MgGeAsP (space group #9), O dopant on a P site (OP) by ML-DFT-HSE06 (remark: further charges may be stable) -> transition level above valence band (+1/0) 0.55 eV
V2Mg2O7 (space group #2), interstitial H atom (H(i)) by ML-DFT-HSE06 (remark: further charges may be stable) -> transition level above valence band (+1/0) 2.49 eV
Cu2KAsS3 (space group #2), Cu self-interstitial (Cu(i)) by ML-r2SCAN with HSE06 band edges (remark: further charges may be stable) -> transition level above valence band (+1/0) 1.33 eV
V3BiCa2O11 (space group #2), antisite vanadium on the Bi sublattice by ML-DFT-HSE06 (remark: further charges may be stable) -> transition level above valence band (+1/0) 1.88 eV
Sn3CO8 (space group #71), Sn self-interstitial (Sn(i)) by ML-DD-RSH-CAM (remark: further charges may be stable) -> transition level above valence band (+1/0) 4.50 eV
MgSnN2 (space group I-42d), Sb on Sn's site by ML-DD-RSH-CAM (remark: further charges may be stable) -> transition level above valence band (+1/0) 2.52 eV
Bi2SiSe4 (space group #166), As dopant on a Se site (AsSe) by ML-DFT-HSE06 (remark: further charges may be stable) -> transition level above valence band (+1/0) 0.15 eV
AlSb (space group #186), antisite Sb on the Al sublattice (SbAl) by ML-DFT-HSE06 (remark: further charges may be stable) -> transition level above valence band (+1/0) 0.76 eV
ScCaON (space group #29), Sc vacancy (VSc) by ML-r2SCAN with HSE06 band edges (remark: further charges may be stable) -> transition level above valence band (+1/0) 1.20 eV
SbOF (space group Pnma), C on O's site by ML-DD-RSH-CAM (remark: further charges may be stable) -> transition level above valence band (+1/0) 2.23 eV
Sc2HgO4 (space group #227), Sc self-interstitial (Sc(i)) by ML-DFT-HSE06 (remark: further charges may be stable) -> transition level above valence band (+1/0) 2.77 eV
ZrS3 (space group #11), Sb dopant on a S site (SbS) by ML-r2SCAN+rVV10 with HSE06 band edges (remark: further charges may be stable) -> transition level above valence band (+1/0) 1.19 eV